Approximate values from a learned model for materials that may not exist (not first-principles results).

a monoclinic TaAs2(100)/cubic InP(111)A stack, coincidence cell 2 was studied in ML-r2SCAN+rVV10 (remark: this method failed a lab check), where its ideal work of separation equals 1.63 J/m².

Within ML-DFT (r2SCAN), the (0001) surface of Pt3Rb3Zn4 (P-3m1, trigonal) is found to have a surface formation energy of 0.12 J/m².